ML estimates for possibly hypothetical materials:

We ran ML-r2SCAN on Ge3RhRu2 in P2_12_12_1 and found that its estimated electronic band gap is 0.0 eV.